Estimates, from a fitted model

# ML-estimated Debye temperature [kelvin]; ML-estimated energy of formation [eV per atom]
Li3Al2As3 | 386 -0.72
B0.9Ga0.1As | 599 -0.13
cubic Ba4Ge23 (Pm-3n) | 264 -0.26